Estimates only: a machine-learned model predicted what each named method would give, and no value below is a calculation or measurement. Some random noise has been added.

The ML-estimated r2SCAN result for the dopant segregation energy (best interface site relative to the semiconductor interior, negative if the interface is preferred) of a substitutional In atom located at the Si(111)/NbNi3 boundary (remark: an idealized interface) is -0.9 eV.
Applied to the ScRu/Si(111) interface with a single In atom replacing Si (remark: an idealized interface), ML-estimated r2SCAN gives the bulk-to-interface transfer energy (dopant energy at the best interface site minus that in the semiconductor) as about -1.7 eV.
The interface segregation energy (referenced to the dopant inside the semiconductor, negative if the best interface site attracts it) for an interface between EuSi2 and Si(110) containing W at an interstitial site (remark: an idealized interface), according to ML-estimated r2SCAN, is -2.8 eV.
Note that the ML-estimated r2SCAN segregation energy (minimum dopant energy over interface sites minus its energy within the semiconductor) for substitutional Sb on the Si site at the interface between Ru and SiGe(110) (remark: an idealized interface) is -0.83 eV.
Next is YB2 on Si(111) with Cl at an interstitial site at the interface (remark: an idealized interface), where ML-estimated r2SCAN puts the energy of segregation (dopant at the optimal interface site minus dopant in the semiconductor) at -4.5 eV.
The ML-estimated r2SCAN functional places the segregation energy per atom (most stable interface position minus a position inside the semiconductor) for an interstitial Co atom at an interface site in the Cu/Si(100) stack (remark: an idealized interface) at -1.87 eV.
The ML-estimated r2SCAN interface segregation energy for As occupying one Si site at the plane of contact between V5Si3 and SiGe(110) (remark: an idealized interface) is -1.1 eV.
Question: For one C atom in an interstitial position at the interface that Si(110) forms with Ti3Cu4 (remark: an idealized interface), what is the segregation energy (minimum dopant energy over interface sites minus its energy within the semiconductor) in ML-estimated r2SCAN? Answer: about -2.71 eV.
For the Sb/SiGe(100) heterointerface hosting interstitial Na (remark: an idealized interface), ML-estimated r2SCAN gives the interface segregation energy (lowest-energy interface site minus semiconductor bulk site) as about -2.5 eV.
Q: What is the ML-estimated r2SCAN dopant segregation energy (best interface site relative to the semiconductor interior, negative if the interface is preferred) for a substitutional Mg atom at the plane of contact between CoSi (FeSi type) and Ge(100) (remark: an idealized interface)? A: -2.11 eV.
The segregation energy (best interface site versus semiconductor bulk, negative values favour pile-up) that ML-estimated r2SCAN assigns to F at an interstitial site at the interface of ZrGe2 on Si(100) (remark: an idealized interface) is -2.0 eV.
ML-estimated r2SCAN puts the segregation energy (best interface site versus semiconductor bulk, negative values favour pile-up) for In at a site normally held by Ge at the plane of contact between NbO and Ge(111) (remark: an idealized interface) at -1.7 eV.
Here the segregation energy (minimum dopant energy over interface sites minus its energy within the semiconductor) for Cu at an interstitial site at the junction of Ni and SiGe(110) (remark: an idealized interface) is given by ML-estimated r2SCAN as -1.37 eV.
The ML-estimated r2SCAN result for the interfacial dopant segregation energy of a-Hf0.7Al0.3O1.59N0.18 on SiGe(100) with a single Te atom replacing Si at the interface (remark: an idealized interface; a learned potential made the glass) is -0.87 eV.
